Estimated by a model fitted to DFT

LaNi2(100) grown on MoP2(010)
functional: ML-predicted r2SCAN+rVV10
work of separation: 3.2 J/m²

Hf5Ge3(10-10) grown on MgPd(110)
functional: ML-predicted r2SCAN+rVV10
work of separation: 3.2 J/m²

BaBr2(100) grown on PbBr2(100)
functional: ML-predicted r2SCAN+rVV10
work of separation: 0.8 J/m²

ZrGe(001) grown on WC(10-10)
functional: ML-predicted r2SCAN+rVV10
work of separation: 2.8 J/m²

Co2Al9(101) grown on hexagonal Co(10-10)
functional: ML-predicted r2SCAN+rVV10
work of separation: 3.8 J/m²

Pnma NiSi(001) on Pm-3m TbZn(100)
functional: ML-predicted r2SCAN+rVV10
work of separation: 3.5 J/m²

Pmmn RuB2(100) on Fm-3m PbF2(111)
functional: ML-predicted r2SCAN+rVV10
remark: this method failed a lab check: work of separation
work of separation: 1.1 J/m²

Ac(100) grown on BiOCl(001)
functional: ML-predicted r2SCAN+rVV10
remark: this method failed a lab check: work of separation
work of separation: 0.9 J/m²

Hf3AlN(010) grown on V2AlC(0001)
functional: ML-predicted r2SCAN+rVV10
work of separation: 4.4 J/m²

BaZnO2(01-12) grown on Cu2HgSiTe4(001)
functional: ML-predicted r2SCAN+rVV10
work of separation: 0.9 J/m²

MgB2(10-11) grown on AgI(111)B
functional: ML-predicted r2SCAN+rVV10
remark: this method failed a lab check: work of separation
work of separation: 0.9 J/m²

V(100) grown on LuIr2(100)
functional: ML-predicted r2SCAN+rVV10
work of separation: 5 J/m²

Cu(100) grown on MgTe2(100)
functional: ML-predicted r2SCAN+rVV10
remark: this method failed a lab check: work of separation
work of separation: 1.2 J/m²

Ti(10-10) grown on Sr4P2O(001)
functional: ML-predicted r2SCAN+rVV10
remark: this method failed a lab check: work of separation
work of separation: 2 J/m²

Zr2Se(010) grown on tetragonal ZrO2(101)
functional: ML-predicted r2SCAN+rVV10
remark: this method failed a lab check: work of separation
work of separation: 1.8 J/m²

Tl(10-11) grown on FeCo(110)
functional: ML-predicted r2SCAN+rVV10
work of separation: 2.1 J/m²